Output of a DFT surrogate (not simulated directly)

compound; functional; remark; valence-band offset (first layer minus the second layer) [eV]
interface of Sr0.5Ca0.5Hf0.25Sn0.75O3 with Ba0.5Ca0.5Hf0.75Ti0.25O3 on a (001) NdScO3 substrate; an ML model of a dielectric-dependent hybrid with spin–orbit coupling; this method failed a lab check; -0.36
PbHfO3/NaNbO3 on BaHf0.75Sn0.25O3(001); an ML model of a dielectric-dependent hybrid with spin–orbit coupling; this method failed a lab check; 0.37
Y0.5Bi0.5ScO3/Ba0.5Sr0.5Zr0.75Hf0.25O3 on Ca0.5Pb0.5ZrO3(001); an ML model of a dielectric-dependent hybrid with spin–orbit coupling; this method failed a lab check; 1.32
interface of β-(AlxGa1−x)2O3 (x = 0.75) with β-AlInxGa1−xO3 (x = 0.25) on a (010) β-Ga2O3 substrate; an ML model of a dielectric-dependent hybrid with spin–orbit coupling; this method failed a lab check; -0.04
interface of β-Al0.5In0.25Ga1.25O3 with β-(AlxGa1−x)2O3 (x = 0.625) on a (−201) β-AlIn0.25Ga0.75O3 substrate; an ML model of a dielectric-dependent hybrid with spin–orbit coupling; this method failed a lab check; 0.46
interface of SrxPb1−xSnO3 (x = 0.5) with BiLuO3 on a (001) BaTiO3 substrate; an ML model of a dielectric-dependent hybrid with spin–orbit coupling; this method failed a lab check; -0.64
interface of SrHfO3 with YLuO3 on a (001) SrHf0.75Ti0.25O3 substrate; an ML model of a dielectric-dependent hybrid with spin–orbit coupling; this method failed a lab check; -0.95
β-Al0.5In0.5GaO3/β-Al0.25Ga1.75O3 on β-Al0.75Ga1.25O3(010); an ML model of a dielectric-dependent hybrid with spin–orbit coupling; this method failed a lab check; 0.25